Rough figures, taken from calculations and perturbed at random

wurtzite AlN in P63mc, C_N substitution next to Zr substituting for Al / approximate HSE06 / 0/-1 thermodynamic level (from VBM): 5.44 eV
beta-Ga2O3, Be substituting for Ga directly beside the Ca-on-Ga substitution / approximate HSE06 / binding energy (positive if they attract) (Be_Ga(-1) + Ca_Ga(-1) → Be_Ga–Ca_Ga(-2)): -0.08 eV
α-quartz SiO2, C on Si's site next to interstitial H / approximate HSE06 / neutral complex dissociation energy: 1.52 eV
zinc-blende GaAs in F-43m, Te_As-H_i pair / approximate HSE06 / thermodynamic charge transition level (+2/0) from the valence band: 0.3 eV